These calculated values have been blurred a little, so none is exact.

For a Ba3As14 (010)/InGaAs2 (112) [zincblende (110)] heterostructure, the conduction offset (film less substrate) expected from approximate r²SCAN+rVV10 with HSE06 band edges is about 0.65 eV.
For reference, the approximate r²SCAN+rVV10 with HSE06 band edges conduction offset (film less substrate) for Pm-3m Sr3BiN(110) on I41/amd TiO2(101) is about 0.47 eV.
Result for an InGaSb2 (001) [zincblende (100)]/Lu2SiO5 (10-1) heterostructure, approximate r²SCAN+rVV10 with HSE06 band edges level, conduction offset (film less substrate): about -2.0 eV.
The conduction offset (film less substrate) obtained with approximate r²SCAN+rVV10 with HSE06 band edges for a CdTe (110)/CuInS2 (110) heterostructure is 0.44 eV.
Next is a GaSb (110)/Zn2SnO4 (010) [spinel (110)] heterostructure, where approximate r²SCAN+rVV10 with HSE06 band edges puts the conduction offset (film less substrate) at about 0.82 eV.
